Estimates, from a fitted model

compound | ML-estimated Debye θ [K]
Sr3ZnRhI3Cl6: 174
Ho6ZnSb2: 232
LuTi4Tl (F-43m): 278
TaNbHfN3: 537
EuOs2Ge2C: 273
LuSc6Ge6: 380
Ru3Re7: 440
Mo0.21Mn2.79: 427
As1.6B0.4Bi2Rh3: 229
TaAl2: 417
Ba0.92Ni4Sn6.44Sb5.56: 266
KNa6NbO6: 433
TaRuGa: 310
LuSn: 228
LaNi2P0.7Ge1.3: 334
KSn2P2: 246
Pb0.9Sn0.1S0.9Te0.1: 193
ZnFe2S4 (Fd-3m): 355
Ni7Ag3: 331
Si2SnAs3: 263
Hf0.53Zr0.47C0.82: 514
Cd0.29Zn0.5S0.71Se0.5: 245
BePt1.97As1.85P0.15: 249
TaSb1.62S0.38: 286
Sm4.11Sr0.93Mg0.89: 160
Ho2SiAu3: 214
Sr5In4Bi5: 147
Si1.32Ta2V2.68: 383
EuRbAsO4: 285
Al3Ge6.75Ga0.25: 324
YbMnCu4 (F-43m): 277
LuAgHg2S4: 165